Q: What does ML-DFT-r2SCAN give for Sr9Ni3MoN6O6 (space group Pc) (remark: without LO-TO splitting)?
A: The highest-frequency Γ mode without LO–TO splitting is 828 cm⁻¹.

Q: What does ML-DFT-r2SCAN give for SmTl2InO6 (space group Cmce)?
A: The static relative permittivity is 19.7.

Q: What does ML-DFT-r2SCAN give for PdTe2 on a GaN(10-10) substrate?
A: The interface energy E_int is 1.54 J/m2.

Q: What does ML-r²SCAN+rVV10 give for the (10-10) surface plane of Mg3Mo6O11 (space group P-3m1)?
A: The surface energy σ is 2.04 J/m2.

Task: estimate the ML-r²SCAN+rVV10 result for C14H18N4O4S2 (space group P21/c).
Answer: hole effective mass 7.3 m_e

Q: What does ML-DFT-r2SCAN give for Ag4SF3 (space group P2/c)?
A: The enthalpy of formation is -0.90 eV/atom.

Task: estimate the ML-DFT-r2SCAN result for the (210) surface plane of BaSrAlTaO6 (space group F-43m).
Answer: surface energy σ 1.46 J/m2

Q: What does ML-r²SCAN+U+rVV10 give for the (001) surface plane of Rb3LiMn2ScF11 (space group P4/nmm) (from the bulk band edges)?
A: The VBM depth below vacuum is 4.18 eV.

Task: estimate the ML-r²SCAN with HSE06's shift result for Ge22As22Sb13Se43 glass (remark: a learned potential made the glass; this method failed a lab check).
Answer: predicted E_Tauc 1.03 eV

Task: estimate the ML-r²SCAN+rVV10 with HSE06 band edges result for C on Sb's site in K2AgSb (space group Cmcm) (remark: further charges may be stable).
Answer: (1-/0) charge transition level above the VBM 1.40 eV

Q: What does ML-DFT-r2SCAN give for Al0.53Si0.47O1.559N0.117 glass (remark: a learned potential made the glass)?
A: The ε(0) is 6.36.

Task: estimate the ML-r²SCAN+rVV10 with HSE06 band edges result for antimony at the tellurium position in ordered CuIn0.5Al0.5Te2 (space group I-42m) (remark: further charges may be stable).
Answer: (1-/0) charge transition level above the VBM 0.24 eV

Q: What does ML-r²SCAN+rVV10 give for LiBaBS3 (space group P-6)?
A: The predicted electronic band gap is 2.50 eV.

Q: What does ML-DFT-r2SCAN give for BaCaZn (space group P4/nmm)?
A: The ρ(300 K) is 51 μΩ·cm.

Task: estimate the ML-r²SCAN+rVV10 with HSE06 band edges result for a film of Sc2C(0001) on ZnO(11-20) (remark: this method failed a lab check).
Answer: n-type Schottky barrier height -0.10 eV

Task: estimate the ML-DFT-r2SCAN result for the (110) surface of Hg3SeS2 (space group Cmc21).
Answer: E_ads(H) from r2SCAN 0.59 eV

Q: What does ML-DFT-r2SCAN give for C30H22N4O8 (space group P-1)?
A: The hole effective mass is 9.4 m_e.

Task: estimate the ML-DFT-r2SCAN result for the (10-10) surface of HfPtZn (space group P-3m1).
Answer: electron work function 4.07 eV

Task: estimate the ML-r²SCAN+rVV10 with HSE06 band edges result for a selenium-on-lanthanum antisite defect in LaYSb2Se6 (space group P21/c) (remark: further charges may be stable).
Answer: (0/1+) charge transition level above the VBM 0.36 eV

Task: estimate the ML-DFT-r2SCAN result for the (12-32) surface plane of MoSi12As6 (space group R-3).
Answer: surface energy σ 0.55 J/m2

Task: estimate the ML-r²SCAN+rVV10 result for Ba4SnS5 (space group R-3m) (remark: without LO-TO splitting).
Answer: highest-frequency Γ mode without LO–TO splitting 242 cm⁻¹

Q: What does ML-r²SCAN+rVV10 give for the 1L-MoSe2/Cu(111) interface?
A: The energy per unit area to separate the interface into unrelaxed slabs is 0.91 J/m2.

Q: What does ML-r²SCAN with HSE06 band edges give for nitrogen at the oxygen position in BaMoO4 (space group I41/a) (remark: further charges may be stable)?
A: The (1-/0) charge transition level above the VBM is 2.55 eV.

Task: estimate the ML-DFT-HSE06 result for the (100) surface plane of CaMg14MnO16 (space group P4/mmm) (from the bulk band edges).
Answer: VBM depth below vacuum 4.00 eV

Q: What does ML-r²SCAN, quasi-harmonic to first order give for BaRh2O4 (space group R-3m)?
A: The mean linear thermal expansion coefficient at 300 K from r2SCAN is 7.1 10⁻⁶/K.

Q: What does ML-DFT-r2SCAN give for BiLi3Te2 (space group I4/mmm)?
A: The incompressibility is 30.4 GPa.

Q: What does ML-DFT-r2SCAN give for CaSn3 on 4H-SiC(000-1)?
A: The interface energy E_int is 1.40 J/m2.

Task: estimate the ML-DFT-r2SCAN result for the (11-20) surface plane of BaSeO3 (space group R3m).
Answer: surface energy σ 0.37 J/m2

Task: estimate the ML-r²SCAN+rVV10 result for C15H13ClSe5 (space group P-1).
Answer: hole effective mass 5.0 m_e

Q: What does ML-DFT-r2SCAN give for the (010) surface plane of double perovskite Sr2MgMoO6 (space group P21/c)?
A: The surface energy σ is 1.17 J/m2.

Task: estimate the ML model of a dielectric-dependent hybrid+SOC result for the interface of β-Al0.5In0.25Ga1.25O3 with β-Al0.75Ga1.25O3 (substrate: β-In0.25Ga1.75O3(010)) (remark: this method failed a lab check).
Answer: conduction band step from β-Al0.5In0.25Ga1.25O3 to β-Al0.75Ga1.25O3 0.48 eV

Q: What does ML-r²SCAN+U give for Na2CoGeO4 (space group Pm) (remark: without LO-TO splitting)?
A: The highest-frequency Γ mode without LO–TO splitting is 783 cm⁻¹.